Machine-learning estimates, not calculations

P63/mmc Be(0001) on Fd-3m Ge(100) was studied in surrogate r2SCAN+rVV10 (remark: this method failed a lab check: work of separation), where its work of separation per unit area equals 2 J/m2.

rhombohedral GaBO3(10-11) grown on tetragonal CuGaSe2(101) was studied in surrogate r2SCAN+rVV10, where its work of separation per unit area equals 0.5 J/m2.

Within surrogate r2SCAN+rVV10, cubic ZnSe(100) grown on cubic Cu3NbS4(100) is found to have a work of separation per unit area of 1 J/m2.

Within surrogate r2SCAN+rVV10, P63/mmc AuSn(0001) on Pmn21 Cu2CdSiS4(010) (remark: this method failed a lab check: work of separation) is found to have a work of separation per unit area of 0.7 J/m2.

Within surrogate r2SCAN+rVV10, P4/mbm Nb3B2(100) on C2/m Gd3BiO3(001) (remark: this method failed a lab check: work of separation) is found to have a work of separation per unit area of 2.2 J/m2.

Ru(0001) on an Y-terminated YB2(11−21) substrate was studied in surrogate r2SCAN+rVV10 (remark: this method has passed no lab check, and failed one on pairs that react), where its interface separation energy equals 3.1 J/m2.

Within surrogate r2SCAN+rVV10, fcc Ac(111) grown on cubic ZnSe(110) (remark: this method failed a lab check: work of separation) is found to have a work of separation per unit area of 1.4 J/m2.

I4/mmm Ca4P2O(001) on Pnma BaBr2(100) was studied in surrogate r2SCAN+rVV10, where its work of separation per unit area equals 0.3 J/m2.

Within surrogate r2SCAN+rVV10, cubic SrHg(110) grown on hexagonal VB2(10-11) is found to have a work of separation per unit area of 2.1 J/m2.

cubic SrTl(111) grown on MAX-phase Ti2GaN(0001) was studied in surrogate r2SCAN+rVV10, where its work of separation per unit area equals 2.6 J/m2.

cubic HoTe(100) grown on hexagonal BaAg5(10-10) was studied in surrogate r2SCAN+rVV10, where its work of separation per unit area equals 1.2 J/m2.

cubic CsAu(110) grown on orthorhombic BaSiO3(001) was studied in surrogate r2SCAN+rVV10, where its work of separation per unit area equals 0.5 J/m2.

Within surrogate r2SCAN+rVV10, tetragonal Fe2B(101) grown on orthorhombic NiSi(001) is found to have a work of separation per unit area of 4.1 J/m2.

Within surrogate r2SCAN+rVV10, tetragonal NbPd3(001) grown on pyrite-type RuTe2(100) (remark: this method failed a lab check: work of separation) is found to have a work of separation per unit area of 2.8 J/m2.

cubic SrHg(100) grown on perovskite LaRhO3(001) was studied in surrogate r2SCAN+rVV10 (remark: this method failed a lab check: work of separation), where its work of separation per unit area equals 3 J/m2.

Within surrogate r2SCAN+rVV10, orthorhombic Ti6Ge5(010) grown on cubic AlAs(100) (remark: this method failed a lab check: work of separation) is found to have a work of separation per unit area of 1.8 J/m2.

Within surrogate r2SCAN+rVV10, Pm-3m Fe4N(100) on P4/nmm CaHBr(001) (remark: this method failed a lab check: work of separation) is found to have a work of separation per unit area of 0.4 J/m2.

P63/mmc Re(10-10) on I-42d CdGeAs2(110) was studied in surrogate r2SCAN+rVV10 (remark: this method failed a lab check: work of separation), where its work of separation per unit area equals 2.8 J/m2.

hexagonal YCu5(10-10) grown on cubic TiN(100) was studied in surrogate r2SCAN+rVV10, where its work of separation per unit area equals 1.6 J/m2.

Fm-3m Fe3Si(111) on Cmcm BaZnOS(011) was studied in surrogate r2SCAN+rVV10 (remark: this method failed a lab check: work of separation), where its work of separation per unit area equals 1.9 J/m2.

Within surrogate r2SCAN+rVV10, Cmcm YGe(010) on P63/mmc MnSb(10-10) is found to have a work of separation per unit area of 1.7 J/m2.

P42/n Nb3Si(110) on P63/mmc AgCoO2(0001) was studied in surrogate r2SCAN+rVV10 (remark: this method failed a lab check: work of separation), where its work of separation per unit area equals 2.8 J/m2.

I4/mcm Ta2B(001) on Fm-3m NaCl(100) was studied in surrogate r2SCAN+rVV10 (remark: this method failed a lab check: work of separation), where its work of separation per unit area equals 0.4 J/m2.

Within surrogate r2SCAN+rVV10, P63/mcm Ti5Si3(10-10) on Fm-3m Cu(111) is found to have a work of separation per unit area of 3.6 J/m2.